Surrogate-model predictions for known or invented materials (not simulated directly):

ML-r2SCAN run on TiAu3 (I4/mmm), (101) surface finished: work function Φ = 4.8 eV